Machine-learning estimates, not calculations

| Formula | Space group | Case | Theory | Remark | Result |
|---|---|---|---|---|---|
| polar orthorhombic HfO2 | - | Ti at a site normally held by Hf and a single Cu atom replacing Hf on neighbouring sites | ML-estimated HSE06 | shallow levels aren't counted | 0/-1 level, VBM-referenced 0.98 eV |
| 4H-SiC | P63mc | F_C-In_C complex | ML-HSE06 | - | binding energy (positive if they attract) (F_C(+1) + In_C(0) → F_C–In_C(+1)) 2 eV |
| θ-Al2O3 | - | nearest-neighbor pair of a Fe interstitial and a Cu_i interstitial | surrogate HSE06 | - | energy released by the reaction Cu_i(+2) + Fe_i(+2) → Cu_i–Fe_i(+4) -1.38 eV |
| wurtzite GaN | P63mc | Y on Ga's site next to interstitial Ga | ML-HSE06 | shallow levels aren't counted | ε(+1/-1) − E_V 3.1 eV |
| h-BN | P63/mmc | Ti replacing a B atom beside Hf replacing a B atom | ML-HSE06 | shallow levels aren't counted | ε(0/-1) − E_V 4.59 eV |
| Hf0.5Zr0.5O2 in hafnia's polar orthorhombic form, with Hf and Zr in alternate (001) planes | - | complex of S at an O site and the O vacancy | ML-predicted HSE06 | shallow levels aren't counted | energy of the +6/+4 transition above the valence band top 1.12 eV |